Estimated by a model fitted to DFT

Q: What does surrogate HSE06 hybrid DFT give for the complex formed by W on the Hf site and Nb on the Hf site in m-HfO<sub>2</sub>?
A: The E<sub>bind</sub> for Nb<sub>Hf</sub><sup>•</sup> + W<sub>Hf</sub><sup>••</sup> → (Nb<sub>Hf</sub>–W<sub>Hf</sub>)<sup>•••</sup> (isolated defects minus complex) is -0.23 eV.